Surrogate-model predictions

When Ta3B2(110) (P4/mbm) on top of LaTaO4(001) (P2_1/c) is calculated with ML-estimated r2SCAN+rVV10 (remark: this method failed a lab check: work of separation), the work of separation (WoS) is 1.99 J/m².
We ran ML-estimated r2SCAN+rVV10 on P4/mmm TiAlN2(001) [rock salt (100)] on Pnma NiSi(111) and found that its work of separation (WoS) is 3.03 J/m².
When FeNi3(100) (Pm-3m) on top of HfMo2(100) (Fd-3m) is calculated with ML-estimated r2SCAN+rVV10, the work of separation (WoS) is 4.85 J/m².
We ran ML-estimated r2SCAN+rVV10 on SrSn2As2(0001) (R-3m) on top of TaO2(101) (P4_2/mnm) and found that its work of separation (WoS) is 0.63 J/m².
When Pnma PbCl2(001) on C2/c BiVO4(010) is calculated with ML-estimated r2SCAN+rVV10, the work of separation (WoS) is 0.42 J/m².
When Zr(10-10) (P6_3/mmc) on top of MgTi2O5(110) (Cmcm) is calculated with ML-estimated r2SCAN+rVV10 (remark: this method failed a lab check: work of separation), the work of separation (WoS) is 2.82 J/m².
We ran ML-estimated r2SCAN+rVV10 on Pbca ZnAs(001) on Pca21 ZrO2(100) and found that its work of separation (WoS) is 0.78 J/m².
When Pr2O2S(0001) (P-3m1) on top of TiS3(001) (P2_1/m) is calculated with ML-estimated r2SCAN+rVV10, the work of separation (WoS) is 0.52 J/m².
We ran ML-estimated r2SCAN+rVV10 on Pd3S(001) (Cmcm) on top of NbC(100) (Fm-3m) and found that its work of separation (WoS) is 2.02 J/m².
When Cu(001)/CaZrO3(001) is calculated with ML-estimated r2SCAN+rVV10 (remark: this method failed a lab check: a work of adhesion's change between two substrates), the interfacial cleavage energy is 1.14 J/m².
When Fe(100) (Im-3m) on top of W5Si3(110) (I4/mcm) is calculated with ML-estimated r2SCAN+rVV10, the work of separation (WoS) is 4.53 J/m².
When I41/a ZrGeO4(001) on Fm-3m K2SnCl6(100) is calculated with ML-estimated r2SCAN+rVV10, the work of separation (WoS) is 0.35 J/m².